Compound & Symmetry & System & Functional & Remark & Result \\
\hline
HfSe & P6_3/mmc & - & ML-r²SCAN+rVV10 & - & bulk modulus 145 GPa \\
amorphous La-Si-Y-O-N (cation ratio La:Si:Y = 48:40:12, N/(N+O) = 0.4) & - & - & ML-r2SCAN & a learned potential made the glass & predicted gap with tail states 2.94 eV \\
ordered CaSi0.25SnGe0.75O5 & C2/c & - & ML-r2SCAN & - & electronic permittivity by r2SCAN 3.38 \\
BiLaS3 & P2_1/m & Bi interstitial, in the growth that favours it most & ML-r²SCAN+rVV10 with HSE06 band edges & further charges may be stable & formation energy with Fermi level in mid gap 0.64 eV \\
In0.3125Ga0.6875As0.375Sb0.625/Al0.25In0.75P heterojunction, (001) orientation, at the in-plane lattice constant of GaSb & - & - & ML-HSE06 with spin–orbit coupling & this method failed a lab check & electron barrier from the first layer into the second 0.28 eV \\
amorphous Y-Si-O-N (cation ratio Y:Si = 58:42, N/(N+O) = 0.2) & - & - & ML-r2SCAN & a learned potential made the glass & static dielectric constant 13.8 \\
CdAs2O6(10-10)/ZnPtF6(01-12) heterojunction, coincidence cell 2 & - & - & ML-r²SCAN+rVV10 with HSE06 band edges & - & valence offset (film less substrate) -0.72 eV \\
YPd2 & Fd-3m & - & ML-r2SCAN & - & phonon-limited resistivity at 300 K 28.6 μΩ cm \\